Rough figures, taken from calculations and perturbed at random.

Modelling a gallium–hydrogen defect pair ($\mathrm{Ga_{Si}}$–$\mathrm{H_{i}}$) in c-elemental silicon with approximate HSE06, one finds that the binding energy E$_b$ (positive if bound) for neutral pair from neutral constituents is about 1.44 eV.
We consider the 2D heterostructure WSe$_2$/In2Se3-oct (remark: unreliable, as it has next to no gap; this method failed a lab check: barrier for holes), for which the approximate r2SCAN+rVV10 with HSE06 band edges band offset VBM(In$_2$Se$_3$-oct) − VBM(WSe$_2$) is about -1.31 eV.
Entry for a vacancy–fluorine defect pair ($\mathrm{V_{Si}}$–$\mathrm{F_{i}}$) in 4H-carborundum (remark: v_Si–F_i can rearrange into a lower defect): approximate r2SCAN double acceptor level (-/2-) above E$_v$ = 2.18 eV.
Approximate r2SCAN (VASP, on a learned potential's structure, coarse mesh) predicts the GB segregation energy E$_{seg}$ per defect for the vacancy-containing Σ3(112) Mo grain boundary (large-volume atomic site vacant, 2-fold supercell) to be about -0.7 eV.
